Estimates for ideal, clean interfaces

Q: What does ML-predicted r2SCAN+rVV10 give for the Fm-3m gold(100)/P2_1/c neodymium disulfide (010) interface (remark: this method failed a lab check: work of separation)?
A: The ideal work of separation is 1 J m⁻².

Task: estimate the ML-predicted r2SCAN+rVV10 result for R-3m Ba2NF(01-12) on Fm-3m MgO(100).
Answer: ideal work of separation 0.2 J m⁻²